Surrogate-model predictions

According to ML-HSE06, the W-K pair (W_Hf–K_Hf) in polar orthorhombic hafnium oxide (space group Pca2₁, orthorhombic) has a binding energy (positive if they attract) (K_Hf(-1) + W_Hf(+2) → K_Hf–W_Hf(+1)) of 0.85 eV.

At the surrogate HSE06 level, the C-Au pair (C_Si–Au_C) in 3C-silicon carbide (remark: shallow levels aren't counted) shows a transition level above valence band (+1/0) of 0.82 eV.

According to surrogate HSE06, the F-Co pair (Fᵢ–Coᵢ) in diamond cubic silicon (space group Fd3̄m, cubic) has a binding energy (positive if they attract) (Co_i(+1) + F_i(+1) → Co_i–F_i(+2)) of -0.14 eV.

According to ML-HSE06, the Be-Sb pair (Beᵢ–Sb_Al) in sapphire (alumina) (remark: shallow levels aren't counted) has a transition level above valence band (0/-2) of 7.04 eV.